At the ML-r2SCAN level, Ca10(PN4)6Rh in P-3 (at 300 K) shows a four-phonon percentage of the total scattering rate of heat-carrying phonons of 14.6.

According to ML-r2SCAN, Sc4OsBr4 in C2/c (T = 300 K) has a four-phonon percentage of the total scattering rate of heat-carrying phonons of 5.33.

According to ML-r2SCAN, Y3Al3Rh2O12 in P63/m (T = 300 K) has a four-phonon percentage of the total scattering rate of heat-carrying phonons of 3.04.

At the ML-r2SCAN level, Ca2TeSe in R3m (at 300 K) shows a four-phonon percentage of the total scattering rate of heat-carrying phonons of 11.6.

According to ML-r2SCAN, NiSn2F6 in P21/c (at 300 K) has a four-phonon percentage of the total scattering rate of heat-carrying phonons of 19.5.

According to ML-r²SCAN+U, Cs7K7Mo6O26 in P42/mnm (at 300 K) has a four-phonon percentage of the total scattering rate of heat-carrying phonons of 21.1.

At the ML-r2SCAN level, Rb2NaVO4 in P21/m (T = 300 K) shows a four-phonon percentage of the total scattering rate of heat-carrying phonons of 28.4.

According to ML-r2SCAN, CaMgO2 in Pmmn (T = 300 K) has a four-phonon percentage of the total scattering rate of heat-carrying phonons of 24.4.

At the ML-r²SCAN+rVV10 level, CaBiTe2F in P4/nmm (T = 300 K) shows a four-phonon percentage of the total scattering rate of heat-carrying phonons of 11.7.

According to ML-r2SCAN, SrZnAl2Si2N6 in P1 (T = 300 K) has a four-phonon percentage of the total scattering rate of heat-carrying phonons of 4.55.

According to ML-r²SCAN+rVV10, Cd4SeS3 in Pmn21 (T = 300 K) has a four-phonon percentage of the total scattering rate of heat-carrying phonons of 33.7.

At the ML-r2SCAN level, B3AsS4 in I-42m (T = 300 K) shows a four-phonon percentage of the total scattering rate of heat-carrying phonons of 2.74.

At the ML-r2SCAN level, La3In5TiO14 in P321 (T = 300 K) shows a four-phonon percentage of the total scattering rate of heat-carrying phonons of 15.8.

At the ML-r2SCAN level, KCu2MnS4 in Ama2 (at 300 K) shows a four-phonon percentage of the total scattering rate of heat-carrying phonons of 25.3.

At the ML-r2SCAN level, Sr3BiO3Br3 in Pnma (at 300 K) shows a four-phonon percentage of the total scattering rate of heat-carrying phonons of 13.4.

At the ML-r2SCAN level, Ca10(BiO4)6Te in P-3 (T = 300 K) shows a four-phonon percentage of the total scattering rate of heat-carrying phonons of 8.3.